Al₃HgRh₂₀Au₄ in I4cm was studied in ML-r2SCAN meta-GGA, where its volume-specific absorption cross-section σ_abs/V of a small sphere in H₂O (700–1350 nm) equals 2.2 μm²/μm³.
Within ML-r2SCAN meta-GGA, CaAg₂BSi in I4mm is found to have an rms electron group velocity at EF of 7.3 ×10⁵ m/s.
potassium bromide in Cmcm was studied in ML-r2SCAN+rVV10, where its ΘD equals 176 K.
Within ML-r2SCAN+U, CoYO₃ in R3̄c (at 300 K) is found to have a median MFP of heat-carrying phonons of 5 nm.
Within ML-r2SCAN meta-GGA, Cs3KCu2P2 in Pm (at 300 K) is found to have a median MFP of heat-carrying phonons of 9 nm.
Within ML-r2SCAN meta-GGA, O₂H₈MnN₁₀ in P2₁ is found to have a bandwidth of spin-wave excitations of 12 meV.
N4H18B12 in Cm was studied in ML-r2SCAN+rVV10, where its dE_g/dP equals -61 meV/GPa.
Within ML-r2SCAN meta-GGA, Mn₂GeO in P6₃/mmc is found to have an elastic tensor component C11 of 144 GPa.
Within ML-HSE06 hybrid DFT, Ca₂MoO₅ in C2 is found to have a predicted smallest valence-to-conduction band separation at the same k-point of 4.4 eV.
K₃Hf₂H₃Se₃O₁₆ in P2 was studied in ML-r2SCAN meta-GGA, where its absolute hydrostatic piezoelectric constant dh equals 2.5 pC/N.
Sr₁₆Sc₇Pa₈GaO₄₈ in P1̄ was studied in ML-r2SCAN meta-GGA, where its binding energy of the hole polaron equals 307 meV.
ZnW₃Mo₂ in Cmmm was studied in ML-r2SCAN meta-GGA, where its interband contribution to ε2 at 0.75 eV equals 56.
Within ML-r2SCAN+U, Ni₃Ga₄(PO₄)₆ in P1̄ is found to have a MFA critical temperature Tc of 7 K.
Ba₂TaO₃N in Immm was studied in ML-r2SCAN meta-GGA, where its energy separation between the two highest valence bands equals 1.10 eV.
Within ML-r2SCAN meta-GGA, Nb₄FeSb₂ in I4/mcm is found to have a highest magnetic moment on any atom of 2.4 μB.
Mn3Co10Te20Pt2 in P-4m2 was studied in ML-r2SCAN meta-GGA, where its R at λ = 450 nm equals 44 %.
BaW₂(PO₄)₂ in R3̄ was studied in ML-r2SCAN+U, where its ab-plane hole mass equals 2.0 m₀.
CsCaIBr₂ in Cmcm was studied in ML-r2SCAN+SOC, where its r2SCAN gap with SOC equals 4.3 eV.
CsKRb4Zn2Br10 in R3m was studied in ML-r2SCAN+rVV10 shifted to the HSE06 gap, where its static index of refraction (electronic only) equals 1.7.
Within ML-r2SCAN meta-GGA, Na₅Mo₂H₂PdO₉ in C2/m is found to have a largest on-site spin moment (sphere-integrated) of 0.6 μB.
CaZnSbH in P321 was studied in ML-r2SCAN meta-GGA, where its effective mass of conduction electrons within the a–b plane equals 0.3 m₀.
HfZrCuZn in F-43m was studied in ML-r2SCAN meta-GGA, where its B/G ratio equals 3.3.
Within ML-r2SCAN meta-GGA, Yb₃TaO₆ in C2/m is found to have a volumetric mass density of 10 g/cm³.
Within ML-r2SCAN+U+rVV10, Cs2MoOCl5 in I4mm is found to have a valence-band separation Ev1 − Ev2 within the VBM spin channel of 0.29 eV.